# Neural-network predictions for known or invented materials (not simulated directly)

Tb2CdO4 in Fd-3m
functional: ML-r²SCAN
remark: without LO-TO splitting
maximum zone-center phonon frequency (no LO-TO splitting): 564 cm^-1